{"compound": "Sr5Pd2Zn5", "space_group": "C2/m", "method": "ML-r2SCAN", "Debye temperature [K]": 192}
{"compound": "La3Mg3Pt2Bi", "space_group": "P-62m", "method": "ML-r2SCAN", "Debye temperature [K]": 206}
{"compound": "Sr2Pd4AlGa3", "space_group": "P-4m2", "method": "ML-r2SCAN", "Debye temperature [K]": 213}
{"compound": "Na2PtCuSn2", "space_group": "P3m1", "method": "ML-r2SCAN", "Debye temperature [K]": 218}
{"compound": "Ca2FeRh4Ge3", "space_group": "P-4m2", "method": "ML-r2SCAN", "Debye temperature [K]": 324}
{"compound": "Pd8SnBi2", "space_group": "Immm", "method": "ML-r2SCAN", "Debye temperature [K]": 221}
{"compound": "TiTa2Te6", "space_group": "C2/m", "method": "ML-r2SCAN+rVV10", "Debye temperature [K]": 186}
{"compound": "Ca8RhN2", "space_group": "C2/m", "method": "ML-r2SCAN", "Debye temperature [K]": 255}
{"compound": "Y2Hf2Th5N6", "space_group": "Cc", "method": "ML-r2SCAN", "Debye temperature [K]": 330}
{"compound": "MgHgGe2As4", "space_group": "P4/nnc", "method": "ML-r2SCAN+rVV10", "Debye temperature [K]": 253}
{"compound": "LiAgPdF5", "space_group": "C2/c", "method": "ML-r2SCAN", "Debye temperature [K]": 256}
{"compound": "CsGdGeS4", "space_group": "P2_12_12_1", "method": "ML-r2SCAN+rVV10", "Debye temperature [K]": 203}
{"compound": "La2Ag4ZnIn3", "space_group": "P-4m2", "method": "ML-r2SCAN", "Debye temperature [K]": 160}
{"compound": "PtPd3As8", "space_group": "R-3", "method": "ML-r2SCAN", "Debye temperature [K]": 367}
{"compound": "Ta5Ag2Pb11SeO30", "space_group": "Cmce", "method": "ML-r2SCAN", "Debye temperature [K]": 318}
{"compound": "Re3Al2Ge", "space_group": "Cmmm", "method": "ML-r2SCAN", "Debye temperature [K]": 400}
{"compound": "Al3Mn2Pt", "space_group": "P4/mmm", "method": "ML-r2SCAN", "Debye temperature [K]": 407}
{"compound": "SrPtBe6", "space_group": "P4/mmm", "method": "ML-r2SCAN", "Debye temperature [K]": 436}
{"compound": "Ti5Zn2Ga", "space_group": "I4/mmm", "method": "ML-r2SCAN", "Debye temperature [K]": 439}
{"compound": "Al3AsN", "space_group": "I4/mcm", "method": "ML-r2SCAN", "Debye temperature [K]": 512}
{"compound": "LaScAg2SbAs", "space_group": "P3m1", "method": "ML-r2SCAN", "Debye temperature [K]": 246}
{"compound": "YRh2Cu3", "space_group": "P6/mmm", "method": "ML-r2SCAN", "Debye temperature [K]": 326}
{"compound": "Ba5Sr5Sn2Cl12O8", "space_group": "P1", "method": "ML-r2SCAN+rVV10", "Debye temperature [K]": 257}
{"compound": "Eu2RuO5", "space_group": "I4mm", "method": "ML-r2SCAN", "Debye temperature [K]": 383}